# ML estimates for known or invented materials (not calculations)

Calculations on AuBiOS (space group P-3, trigonal) with ML-DFT (r2SCAN) yield a shear modulus of 17.0 GPa.